Estimated by a model fitted to DFT

α-Al2O3, single Be atom replacing Al in the first coordination shell of C substituting for Al / ML-predicted HSE06 (remark: shallow levels aren't counted) / ε(-2/-4) referenced to the valence band edge 6.55 eV
zinc-blende InP, P-on-In substitution with Ga substituting for P as its nearest neighbour / estimated HSE06 (remark: shallow levels aren't counted) / +1/0 thermodynamic level (from VBM) 0.53 eV
monoclinic HfO2, V_O-Cu_i complex / ML-HSE06 (remark: shallow levels aren't counted) / thermodynamic +4/+3 level above the valence band 1.53 eV
2H-AlN, As_N-Ge_Al pair / ML-predicted HSE06 (remark: shallow levels aren't counted) / position of the +1/-1 level above the VBM 4.53 eV
wurtzite ZnO, gallium atom occupying an oxygen site next to an extra, interstitial iron atom / estimated HSE06 (remark: shallow levels aren't counted) / transition level above valence band (+3/+2) 0.62 eV
3C-SiC [F-43m], complex of boron at a carbon site and oxygen at a silicon site / ML-HSE06 (remark: shallow levels aren't counted) / ε(+1/0) referenced to the valence band edge 1.45 eV
alpha-quartz SiO2 [P3221], complex of one Sc atom in place of a host Si atom and Sc at a site normally held by Si at nearest-neighbour separation / estimated HSE06 (remark: shallow levels aren't counted) / ε(-1/-2) above the valence band maximum 3.24 eV
rutile GeO2, Cl on O's site next to Sc on Ge's site / surrogate HSE06 (remark: shallow levels aren't counted) / +2/+1 ionization level above the VBM 0.02 eV
silicon, iron interstitial beside a Cr_i interstitial / ML-HSE06 (remark: shallow levels aren't counted) / +1/0 level, VBM-referenced 1.03 eV
2H-WSe2, K on W's site next to interstitial C / surrogate HSE06 (remark: shallow levels aren't counted) / E(0/-1) − E_VBM 0.46 eV
InGaZnO4 [P2/m], complex of Ag on the In sublattice and substitutional Ti on the In site at nearest-neighbour separation, an ordered alloy / estimated HSE06 (remark: shallow levels aren't counted) / 0/-1 level, VBM-referenced 1.09 eV
diamond (C), nearest-neighbor pair of a nitrogen interstitial and magnesium substituting for carbon / ML-estimated HSE06 (remark: shallow levels aren't counted) / +1/0 charge-state transition energy above the VBM 1.66 eV
β-Si3N4 [P63/m], Mg on Si's site next to P on N's site / surrogate HSE06 (remark: shallow levels aren't counted) / +2/0 level relative to the VBM 1.72 eV
h-BN, substitutional zinc on the boron sublattice paired with a vacancy on the boron site / ML-predicted HSE06 (remark: shallow levels aren't counted) / transition level above valence band (-1/-2) 3.36 eV
wurtzite GaN [P63mc], nearest-neighbor pair of tantalum at a gallium site and a fluorine atom occupying a nitrogen site / estimated HSE06 (remark: shallow levels aren't counted) / location of ε(+1/0) above the valence band edge 2.82 eV
orthorhombic Si2N2O, single Si atom replacing O immediately neighbouring the Fe_i defect / ML-HSE06 (remark: shallow levels aren't counted) / location of ε(+2/+1) above the valence band edge 0.99 eV